Ge₃Sn₇O₂₀ [Cmmm]; ML-r2SCAN; gravimetric heat capacity at constant volume (298 K) 0.398 J/g·K
SrRh2O4 [Fd-3m]; ML-r2SCAN; gravimetric heat capacity at constant volume (298 K) 0.374 J/g·K
Ca3SrSb2O9 [Pmc21]; ML-r2SCAN; gravimetric heat capacity at constant volume (298 K) 0.497 J/g·K
Fe₄Ni₈Sn₃GeTe₁₆ [P1̄]; ML-r2SCAN; gravimetric heat capacity at constant volume (298 K) 0.241 J/g·K
La₈Ti₂OsO₁₇ [Cmc2₁]; ML-r²SCAN+U; gravimetric heat capacity at constant volume (298 K) 0.345 J/g·K
IrNbRh₂Bi₂ [Pmn2₁]; ML-r2SCAN; gravimetric heat capacity at constant volume (298 K) 0.158 J/g·K
Mn₂CoSi [F4̄3m]; ML-r2SCAN; gravimetric heat capacity at constant volume (298 K) 0.455 J/g·K
Bi₂LaSbO₆ [P2₁/c]; ML-r2SCAN; gravimetric heat capacity at constant volume (298 K) 0.275 J/g·K
HfTa₆Ti₂Al₁₈Pd₉ [I4/mmm]; ML-r2SCAN; gravimetric heat capacity at constant volume (298 K) 0.285 J/g·K
Li₇CaMgAl₇O₁₆ [Cc]; ML-r2SCAN; gravimetric heat capacity at constant volume (298 K) 0.98 J/g·K
Zn₂Sn₂AsSb₃ [C2]; ML-r2SCAN; gravimetric heat capacity at constant volume (298 K) 0.237 J/g·K
BiTi₂TaO₈ [C2/m]; ML-r2SCAN; gravimetric heat capacity at constant volume (298 K) 0.375 J/g·K
MoTi [Pmma]; ML-r2SCAN; gravimetric heat capacity at constant volume (298 K) 0.323 J/g·K
Bi2TeS2 [R-3m]; ML-r²SCAN+rVV10; gravimetric heat capacity at constant volume (298 K) 0.196 J/g·K
CrMo₂Se₄S₂ [Pc]; ML-r²SCAN+rVV10; gravimetric heat capacity at constant volume (298 K) 0.326 J/g·K
Sr₂Ca₂Bi₂O [I4/mmm]; ML-r²SCAN+rVV10; gravimetric heat capacity at constant volume (298 K) 0.244 J/g·K